Estimated by a model fitted to DFT

alpha-quartz silicon dioxide (space group P3$_2$21, No. 154), $\mathrm{C_{i}}$-$\mathrm{H_{i}}$ complex by ML-predicted HSE (remark: shallow levels aren't counted) -> (3+/+) defect level above the top of the valence band 1.09 eV
periclase (magnesia), $\mathrm{B_{Mg}}$-$\mathrm{C_{Mg}}$ complex by surrogate HSE (remark: shallow levels aren't counted) -> (+/0) defect level above the top of the valence band 4.99 eV
rhombohedral lanthanum aluminum oxide (space group R-3c, No. 167), $\mathrm{Re_{Al}}$-$\mathrm{Zn_{La}}$ complex by ML-HSE (remark: shallow levels aren't counted) -> (2-/3-) defect level above the top of the valence band 5.02 eV
ordered Hf$_{0.5}$Zr$_{0.5}$O$_2$ (space group Pc, No. 7), $\mathrm{Y_{Zr}}$-$\mathrm{V_{Zr}}$ complex, an ordered alloy by ML-predicted HSE (remark: shallow levels aren't counted) -> (3-/5-) defect level above the top of the valence band 2.18 eV
wurtzite beryllia, $\mathrm{Si_{O}}$-$\mathrm{V_{Be}}$ complex by surrogate HSE (remark: shallow levels aren't counted) -> (4+/2+) defect level above the top of the valence band 1.56 eV
polar orthorhombic hafnium dioxide (space group Pca2$_1$, No. 29), $\mathrm{Nb_{Hf}}$-$\mathrm{W_{Hf}}$ complex by estimated HSE (remark: shallow levels aren't counted) -> (2-/3-) defect level above the top of the valence band 5.22 eV
IGZO (space group P2/m, No. 10), $\mathrm{Fe_{i}}$-$\mathrm{O_{i}}$ complex, an ordered alloy by ML-predicted HSE (remark: shallow levels aren't counted) -> (3+/2+) defect level above the top of the valence band 0.62 eV
wurtzite AlN (space group P63mc), As on N's site next to Si on Al's site by estimated HSE (remark: shallow levels aren't counted) -> (+/-) defect level above the top of the valence band 5.07 eV
3C-SiC (space group F-43m), Ag on C's site next to N on C's site by ML-estimated HSE (remark: shallow levels aren't counted) -> (-/2-) defect level above the top of the valence band 1.74 eV
diamond cubic Si (space group Fd-3m), S on Si's site next to interstitial Ni by ML-predicted HSE (remark: shallow levels aren't counted) -> (+/0) defect level above the top of the valence band 0.68 eV
h-boron nitride (space group P6$_3$/mmc, No. 194), $\mathrm{Ta_{B}}$-$\mathrm{Li_{i}}$ complex by ML-HSE (remark: shallow levels aren't counted) -> (+/0) defect level above the top of the valence band 3.78 eV
zinc-blende Si$_{0.5}$Ge$_{0.5}$, $\mathrm{V_{Si}}$-$\mathrm{K_{i}}$ complex, an ordered alloy by ML-predicted HSE (remark: shallow levels aren't counted) -> (0/-) defect level above the top of the valence band 0.4 eV
zircon-type hafnium orthosilicate, defect pair of a Si-site vacancy and vanadium at an interstitial site by estimated HSE (remark: shallow levels aren't counted) -> (+/-) defect level above the top of the valence band 2.73 eV
ZB indium(III) phosphide, $\mathrm{N_{P}}$-$\mathrm{V_{P}}$ complex by ML-predicted HSE (remark: shallow levels aren't counted) -> (+/-) defect level above the top of the valence band 1.07 eV
bixbyite In2O3 (space group Ia-3), vacancy of In next to interstitial Co by ML-predicted HSE (remark: shallow levels aren't counted) -> (+/0) defect level above the top of the valence band 1.56 eV
zirconium orthosilicate (space group I4$_1$/amd, No. 141), $\mathrm{K_{Zr}}$-$\mathrm{F_{i}}$ complex by ML-estimated HSE (remark: shallow levels aren't counted) -> (3-/4-) defect level above the top of the valence band 2.99 eV
tetragonal SrTiO3 (space group I4/mcm), Ge on Ti's site next to Mn on Ti's site by surrogate HSE (remark: shallow levels aren't counted) -> (0/-) defect level above the top of the valence band 1.63 eV
tetragonal germanium oxide, $\mathrm{Na_{Ge}}$-$\mathrm{Sc_{Ge}}$ complex by surrogate HSE (remark: shallow levels aren't counted) -> (3-/4-) defect level above the top of the valence band 2.43 eV
anatase titania (space group I4$_1$/amd, No. 141), $\mathrm{Te_{O}}$-$\mathrm{Y_{Ti}}$ complex by ML-HSE (remark: shallow levels aren't counted) -> (+/-) defect level above the top of the valence band 2.16 eV
wurtzite zinc(II) oxide, $\mathrm{Mn_{Zn}}$-$\mathrm{K_{i}}$ complex by estimated HSE (remark: shallow levels aren't counted) -> (2+/+) defect level above the top of the valence band 0.44 eV
alpha-Al2O3 (space group R-3c), La on Al's site next to P on O's site by ML-estimated HSE (remark: shallow levels aren't counted) -> (5+/3+) defect level above the top of the valence band 0.93 eV
alpha-stannous oxide, $\mathrm{Te_{O}}$-$\mathrm{V_{Sn}}$ complex by ML-predicted HSE (remark: shallow levels aren't counted) -> (-/2-) defect level above the top of the valence band 0.53 eV
monoclinic zirconium oxide, $\mathrm{Hf_{Zr}}$-$\mathrm{O_{Zr}}$ complex by ML-predicted HSE (remark: shallow levels aren't counted) -> (3-/4-) defect level above the top of the valence band 4.27 eV
monoclinic gallia, $\mathrm{C_{O}}$-$\mathrm{La_{Ga}}$ complex by ML-estimated HSE (remark: shallow levels aren't counted) -> (2+/+) defect level above the top of the valence band 2.45 eV